Surrogate-model predictions

When C on N's site next to interstitial N in wurtzite AlN is calculated with ML-predicted HSE06, the charge-conserving binding energy for C_N(+1) + N_i(+2) → C_N–N_i(+3) is 3.07 eV. When one Sc atom in place of a host Hf atom next to substitutional Br on the O site in m-HfO2 is calculated with ML-estimated HSE06, the binding energy (positive if they attract) (Br_O(+3) + Sc_Hf(0) → Br_O–Sc_Hf(+3)) is 0.98 eV. We ran ML-HSE06 on Ge on Sn's site next to interstitial Li in rutile SnO2 and found that its Fermi-level-dependent binding energy at the valence band's top is -0.13 eV. When Sb_Ni–V_Ni pair in fcc Ni is calculated with estimated r2SCAN, the hopping barrier for long-range diffusion is 1.3 eV. When a single Ge atom replacing Ga immediately neighbouring the Mo_Ga substitutional defect in wurtzite GaN (space group P63mc) is calculated with surrogate HSE06 (remark: shallow levels aren't counted), the E(+4/+3) − E_VBM is 0.3 eV. We ran ML-estimated r2SCAN on Zr_C + V_C complex in the -2 charge state in SiC (space group F-43m) (3C) and found that its long-range migration barrier is 4.81 eV. We ran ML-predicted HSE06 on C on Ge's site next to N on O's site in argutite (GeO2) and found that its energy gain upon C_Ge(0) + N_O(-1) → C_Ge–N_O(-1) is 0.63 eV. When the Be_Zr-Fe_Zr complex in monoclinic ZrO2 is calculated with ML-HSE06, the association energy for Be_Zr(+1) + Fe_Zr(+1) → Be_Zr–Fe_Zr(+2) is 0.42 eV. When F substituting for O paired with a F_i interstitial in monoclinic Ga2O3 is calculated with surrogate HSE06 (remark: shallow levels aren't counted), the +1/0 level, VBM-referenced is 0.51 eV. When interstitial S atoms in charge state 0 in YF3 (orthorhombic) is calculated with surrogate r2SCAN, the long-range migration barrier is 0.67 eV. When a complex of S at a site normally held by Te and an extra Li atom between lattice sites at nearest-neighbour separation in zinc-blende ZnTe is calculated with ML-estimated HSE06, the binding energy at E_F = the valence band's top is 0.06 eV. We ran ML-estimated HSE06 on a Na_Si substitution beside Mg at a Si site in beta-Si3N4 (space group P63/m) (remark: shallow levels aren't counted) and found that its -2/-3 level, VBM-referenced is 2.3 eV. When Y at a Mo site beside O in place of one S atom in molybdenite (MoS2) (space group P63/mmc) is calculated with estimated HSE06 (remark: shallow levels aren't counted), the ε(-1/-2) referenced to the valence band edge is 0.78 eV. When the first-neighbour pair formed by F substituting for O and one Zn atom in place of a host Si atom in α-quartz SiO2 is calculated with ML-HSE06, the fixed-charge binding energy (q = +1) is 1.64 eV. When a Zn_Ga substitution beside Y at a Ga site in zinc-blende GaAs is calculated with estimated HSE06, the Fermi-level-dependent binding energy at mid-gap is 0.03 eV. When O on P's site next to a vacancy of In in cubic InP (space group F-43m) is calculated with surrogate HSE06, the association energy for O_P(+1) + v_In(-1) → O_P–v_In(0) is 1.54 eV.